Surrogate-model predictions

| crystal | space group | system | theory | result |
|---|---|---|---|---|
| aluminum nitride | - | substitutional Na impurity at the Al site adjacent to a substitutional Na impurity at the Al site | surrogate HSE06 | E_bind for Na_{Al}^{•} + Na_{Al}^{•} ⇌ (Na_{Al}–Na_{Al})^{••} (energy cost of separating the pair) 0.48 eV |
| C | Fd-3m | Si on C's site next to interstitial Cr | surrogate HSE06 | E_bind for neutral pair from neutral constituents (energy cost of separating the pair) 0.79 eV |
| aluminum arsenide | - | substitutional F impurity at the As site adjacent to a substitutional Zr impurity at the Al site | surrogate HSE06 | E_bind for neutral pair from neutral constituents (energy cost of separating the pair) 1.36 eV |
| bixbyite indium oxide | - | substitutional Si impurity at the O site adjacent to a F interstitial defect | ML-estimated HSE06 | E_bind for n-type limit, EF = Ec (energy cost of separating the pair) 0.54 eV |
| polar orthorhombic hafnium oxide | Pca2_1 | substitutional As impurity at the Hf site adjacent to a Co interstitial defect | ML-HSE06 | E_bind for As_{Hf}′ + Co_{i}^{•} ⇌ (As_{Hf}–Co_{i})^{×} (energy cost of separating the pair) 0.96 eV |
| cuprite (cuprous oxide) | - | substitutional Mg impurity at the Cu site adjacent to a substitutional Zr impurity at the Cu site | surrogate HSE06 | E_bind for Mg_{Cu}^{×} + Zr_{Cu}^{•} ⇌ (Mg_{Cu}–Zr_{Cu})^{•} (energy cost of separating the pair) 0.35 eV |
| diamond cubic Si | Fd-3m | interstitial Cu next to interstitial O | ML-HSE06 | E_bind for Cu_{i}^{×} + O_{i}^{×} ⇌ (Cu_{i}–O_{i})^{×} (energy cost of separating the pair) 0.24 eV |
| gallium nitride | - | substitutional Lu impurity at the Ga site adjacent to a substitutional Zr impurity at the Ga site | ML-predicted HSE06 | E_bind for neutral pair from neutral constituents (energy cost of separating the pair) 0.06 eV |
| zinc blende ZnS | - | substitutional Li impurity at the Zn site adjacent to a H interstitial defect | surrogate HSE06 | E_bind for Li_{Zn}′ + H_{i}^{•} ⇌ (Li_{Zn}–H_{i})^{×} (energy cost of separating the pair) 1.02 eV |
| rutile tin dioxide | - | substitutional Hf impurity at the Sn site adjacent to a Mn interstitial defect | ML-estimated HSE06 | E_bind for Hf_{Sn}^{×} + Mn_{i}^{•••} ⇌ (Hf_{Sn}–Mn_{i})^{•••} (energy cost of separating the pair) 0.37 eV |
| β-gallium oxide | - | substitutional Lu impurity at the Ga site adjacent to a substitutional Sc impurity at the Ga site | ML-estimated HSE06 | E_bind for Lu_{Ga}^{×} + Sc_{Ga}^{×} ⇌ (Lu_{Ga}–Sc_{Ga})^{×} (energy cost of separating the pair) 0.05 eV |
| 4H-silicon carbide | P6_3mc | substitutional B impurity at the Si site adjacent to a F interstitial defect | estimated HSE06 | E_bind for n-type limit, EF = Ec (energy cost of separating the pair) -0.52 eV |
| α-quartz silica | - | Si on the O site adjacent to a F interstitial defect | estimated HSE06 | E_bind for Si_{O}^{×} + F_{i}′ ⇌ (Si_{O}–F_{i})′ (energy cost of separating the pair) 1.47 eV |
| rutile germanium dioxide | P4_2/mnm | substitutional Ga impurity at the Ge site adjacent to a substitutional Li impurity at the Ge site | surrogate HSE06 | E_bind for Ga_{Ge}′ + Li_{Ge}^{•} ⇌ (Ga_{Ge}–Li_{Ge})^{×} (energy cost of separating the pair) 0.75 eV |
| molybdenite (molybdenum disulfide) | P6_3/mmc | substitutional Be impurity at the Mo site adjacent to a substitutional O impurity at the S site | estimated HSE06 | E_bind for Be_{Mo}′ + O_{S}^{×} ⇌ (Be_{Mo}–O_{S})′ (energy cost of separating the pair) 0.35 eV |
| HfZrO4 | Pc | Cu on Zr's site next to interstitial Na, an ordered alloy | ML-estimated HSE06 | E_bind for Cu_{Zr}′′ + Na_{i}^{•} ⇌ (Cu_{Zr}–Na_{i})′ (energy cost of separating the pair) 1.16 eV |